Machine-learning estimates, not calculations

Pnma Ca<sub>2</sub>Sn (100) covered by P6<sub>3</sub>/mmc Hf (10-10) by ML-estimated r²SCAN+rVV10 (remark: this method failed a lab check: work of separation) => work of separation 1.99 J/m²
I4<sub>1</sub>/amd YSi<sub>2</sub> (001) covered by Fm-3m TiN (100) by ML-estimated r²SCAN+rVV10 => work of separation 1.26 J/m²
Im-3m Ta (110) covered by I4/mcm CoSn<sub>2</sub> (100) by ML-estimated r²SCAN+rVV10 => work of separation 2.81 J/m²
P6<sub>3</sub>mc CdSe (10-10) covered by Pnnm Zr<sub>2</sub>Se (010) by ML-estimated r²SCAN+rVV10 (remark: this method failed a lab check: work of separation) => work of separation 1.62 J/m²
I4<sub>1</sub>/amd Mg<sub>2</sub>NF (001) covered by P6<sub>3</sub>/mmc Sr (10-11) by ML-estimated r²SCAN+rVV10 (remark: this method failed a lab check: work of separation) => work of separation 0.86 J/m²
Fm-3m Au (110) covered by I4/mcm CoSn<sub>2</sub> (110) by ML-estimated r²SCAN+rVV10 => work of separation 2.11 J/m²
Fddd TiSi<sub>2</sub> (111) covered by P2<sub>1</sub>/m ZrTe<sub>3</sub> (001) by ML-estimated r²SCAN+rVV10 => work of separation 0.63 J/m²
P-6m2 NbN (10-12) covered by Fm-3m Rh (110) by ML-estimated r²SCAN+rVV10 => work of separation 5.25 J/m²
Pnma BeAl<sub>2</sub>O<sub>4</sub> (100) covered by P6<sub>3</sub>/mmc Zr<sub>2</sub>InN (0001) by ML-estimated r²SCAN+rVV10 (remark: this method failed a lab check: work of separation) => work of separation 2.24 J/m²
Cmcm NaAlF<sub>4</sub> (010) covered by R-3m Bi<sub>2</sub>Te<sub>2</sub>Se (0001) by ML-estimated r²SCAN+rVV10 => work of separation 0.2 J/m²
Pbca ZnSb (001) covered by P6<sub>3</sub>/mmc CuS (0001) by ML-estimated r²SCAN+rVV10 (remark: this method failed a lab check: work of separation) => work of separation 0.84 J/m²
Cmc2<sub>1</sub> Ge<sub>2</sub>ON<sub>2</sub> (100) covered by Imma BaAg<sub>2</sub> (011) by ML-estimated r²SCAN+rVV10 (remark: this method failed a lab check: work of separation) => work of separation 2.74 J/m²